Crystal	Space group	Case	Theory	Remark	Trap level Et − Ev (1+/0) [eV]
trirutile zinc tantalate	-	tungsten substitutional on tantalum	ML-DD-RSH-CAM	further charges may be stable	3.62
AlC2P	P-4m2	gadolinium substitutional on aluminum	ML-r2SCAN with HSE06 band edges	further charges may be stable; 4f levels left out	0.20
Ca3NBr3	P21/m	interstitial Ca	ML-r2SCAN with HSE06 band edges	further charges may be stable	3.46
Mg2NbN3	C2/c	tungsten substitutional on niobium	ML-DD-RSH-CAM	further charges may be stable	2.17